Estimates from a network trained on simulations for possibly hypothetical materials (not simulated directly).

## SrZnSi$_2$As$_4$ (I-4), 300 K
ML-DFT-r2SCAN results
frequency below which heat is carried (90%): 148 cm-1

## TlBrO$_4$ (I4$_1$/a), 300 K
ML-DFT-r2SCAN results
frequency below which heat is carried (90%): 153 cm-1

## CaSi$_2$O$_5$ (C2/c), 300 K
ML-DFT-r2SCAN results
frequency below which heat is carried (90%): 338 cm-1

## TeS (R-3m), at 300 K
ML-r2SCAN+rVV10 results
frequency below which heat is carried (90%): 111 cm-1

## Sr$_3$AlP$_3$ (Pnma), 300 K
ML-r2SCAN+rVV10 results
frequency below which heat is carried (90%): 120 cm-1

## BaScGe4N7 (P63mc), at 300 K
ML-DFT-r2SCAN results
frequency below which heat is carried (90%): 212 cm-1

## K$_2$MgCuAs$_2$Se$_8$ (P2/c), 300 K
ML-r2SCAN+rVV10 results
frequency below which heat is carried (90%): 105 cm-1

## CaNdZr2InO11 (P212121), at 300 K
ML-DFT-r2SCAN results
frequency below which heat is carried (90%): 168 cm-1